* Y3AlAs6 in R-3m: ML-r2SCAN+rVV10 energy of formation -1.05 eV/atom